Machine-learning estimates, not calculations

P2/c Lu2WO6(101) on R-3c Ga2O3(01-12) by surrogate r2SCAN+rVV10 -> work of separation (WoS) 2.19 J/m2
SrBi2Ta2O9(100) [Cmc2_1] grown on Na3AgO2(001) [Ibam] by surrogate r2SCAN+rVV10 -> work of separation (WoS) 0.66 J/m2
HfO2(111) [Fm-3m] grown on SiC(111)A [F-43m] by surrogate r2SCAN+rVV10 -> work of separation (WoS) 2.46 J/m2
I4/mmm CsAuCl3(001) on Pca21 ZrO2(100) by surrogate r2SCAN+rVV10 -> work of separation (WoS) 0.23 J/m2
P63/mmc Ti2GaN(0001) on Fm-3m KBr(100) by surrogate r2SCAN+rVV10 (remark: this method failed a lab check: work of separation) -> work of separation (WoS) 0.49 J/m2
Im-3m Fe(111) on Pm-3m LiTl(111) by surrogate r2SCAN+rVV10 -> work of separation (WoS) 2.2 J/m2
Nb3Al2C(100) [P4_132] grown on Mo5Ge3(100) [I4/mcm] by surrogate r2SCAN+rVV10 -> work of separation (WoS) 3.21 J/m2
film of TiAl(101) on Ta2Si(101) by surrogate r2SCAN+rVV10 (remark: this method has passed no lab check, and failed one on pairs that react) -> interfacial cleavage energy 3.71 J/m2
Fd-3m PrMg2(110) on F-43m CuI(110) by surrogate r2SCAN+rVV10 (remark: this method failed a lab check: work of separation) -> work of separation (WoS) 1.49 J/m2
VTc(111) [Pm-3m] grown on Ni3Sn4(001) [C2/m] by surrogate r2SCAN+rVV10 -> work of separation (WoS) 3.53 J/m2
LaZn(100) [Pm-3m] grown on Cu2MgSiS4(010) [Pmn2_1] by surrogate r2SCAN+rVV10 (remark: this method failed a lab check: work of separation) -> work of separation (WoS) 1.52 J/m2
Ba(110) on HfSi2(111) (C49 structure) by surrogate r2SCAN+rVV10 (remark: this method has passed no lab check, and failed one on pairs that react) -> interfacial cleavage energy 1.89 J/m2
film of Ag(001) on NbB(111) by surrogate r2SCAN+rVV10 (remark: this method has passed no lab check, and failed one on pairs that react) -> interfacial cleavage energy 2.64 J/m2
Ni3C(01-12) [R-3c] grown on TlBiTe2(0001) [R-3m] by surrogate r2SCAN+rVV10 (remark: this method failed a lab check: work of separation) -> work of separation (WoS) 1.63 J/m2
Pnma PdSi(011) on I222 Ag2BaSnS4(010) by surrogate r2SCAN+rVV10 (remark: this method failed a lab check: work of separation) -> work of separation (WoS) 1.04 J/m2
SrSn(010) [Cmcm] grown on Na2HgO2(001) [I4/mmm] by surrogate r2SCAN+rVV10 (remark: this method failed a lab check: work of separation) -> work of separation (WoS) 0.7 J/m2
Co(0001) [P6_3/mmc] grown on MoO3(100) [Pnma] by surrogate r2SCAN+rVV10 (remark: this method failed a lab check: work of separation) -> work of separation (WoS) 1.44 J/m2
Ti(10-11) [P6_3/mmc] grown on Bi(0001) [R-3m] by surrogate r2SCAN+rVV10 -> work of separation (WoS) 2.06 J/m2
NiSi(111) [Pnma] grown on Bi2Ir2O7(110) [Fd-3m] by surrogate r2SCAN+rVV10 -> work of separation (WoS) 3.58 J/m2
Ta2B(101) [I4/mcm] grown on KLaTe2(0001) [R-3m] by surrogate r2SCAN+rVV10 (remark: this method failed a lab check: work of separation) -> work of separation (WoS) 0.56 J/m2
Fm-3m ThP(100) on I4/mmm Mn2Au(110) by surrogate r2SCAN+rVV10 -> work of separation (WoS) 1.9 J/m2
R-3 Mo3Te4(01-12) on Fm-3m NaBr(110) by surrogate r2SCAN+rVV10 (remark: this method failed a lab check: work of separation) -> work of separation (WoS) 0.3 J/m2
RbHoS2(0001) [R-3m] grown on BeTe(111)A [F-43m] by surrogate r2SCAN+rVV10 -> work of separation (WoS) 0.26 J/m2
WSi2(110) [I4/mmm] grown on Mg3Sb2(10-11) [P-3m1] by surrogate r2SCAN+rVV10 (remark: this method failed a lab check: work of separation) -> work of separation (WoS) 1.54 J/m2
LaYO3(110) [Pnma] grown on CaCrO4(110) [I4_1/amd] by surrogate r2SCAN+rVV10 -> work of separation (WoS) 1.26 J/m2
W5Si3(101) [I4/mcm] grown on SrCaGe(001) [Pnma] by surrogate r2SCAN+rVV10 (remark: this method failed a lab check: work of separation) -> work of separation (WoS) 2.04 J/m2
HfO2(010) [Pbca] grown on TiS3(001) [P2_1/m] by surrogate r2SCAN+rVV10 -> work of separation (WoS) 0.32 J/m2
Hf3AlN(001) [Cmcm] grown on Pd3Sn(100) [Pm-3m] by surrogate r2SCAN+rVV10 -> work of separation (WoS) 4.57 J/m2
film of CuAu(101) on Ti-terminated Ti3AlC2(0001) by surrogate r2SCAN+rVV10 (remark: this method has passed no lab check, and failed one on pairs that react) -> interfacial cleavage energy 3.97 J/m2
Pm-3m HoHg(100) on P-4m2 AlGaAs2(001) [zincblende (100)] by surrogate r2SCAN+rVV10 (remark: this method failed a lab check: work of separation) -> work of separation (WoS) 2.66 J/m2
Pm-3m LuPd(110) on P212121 BaSiO3(001) by surrogate r2SCAN+rVV10 (remark: this method failed a lab check: work of separation) -> work of separation (WoS) 1.49 J/m2
Ni2Ge(001) [Pnma] grown on InNbO4(010) [P2/c] by surrogate r2SCAN+rVV10 (remark: this method failed a lab check: work of separation) -> work of separation (WoS) 1.55 J/m2